Surrogate-model predictions for known or invented materials (not simulated directly):

When La4ScTe5 (I4/mmm) is calculated with ML-r²SCAN+rVV10, the formation energy with SOC is -1.68 eV/atom. When Li6Br5At (P3m1) is calculated with ML-r²SCAN+rVV10 shifted to the HSE06 gap, the direct absorption onset at α = 10 μm⁻¹ is 6.12 eV. We ran ML-DFT (r2SCAN) on LiZn3Ag9Pd15 (I4/mmm) and found that its (ρλ)_max (worst transport axis) is 15.2 ×10⁻¹⁶ Ω m². We ran ML-DFT (r2SCAN) on YNiSn3 (Pbcm) and found that its density of states at the Fermi level is 0.353 per eV per atom. When LaHf2Ga6 (P6/mmm) is calculated with ML-DFT (r2SCAN), the interband ε2 at 1.25 eV is 25.2. We ran ML-DFT (r2SCAN) on Sr4CaLa3Al2V (P4/mmm) and found that its intensity reflection coefficient at 633 nm is 58.0 %. When CaMgH4 (Cmc2_1) is calculated with ML-DFT (r2SCAN), the hole polaron coupling constant (Froehlich alpha) is 2.18. When HfCr6Ge6 (P6/mmm) is calculated with ML-DFT (r2SCAN), the Q_LSP (−ε′/ε″) at 633 nm is 0.00.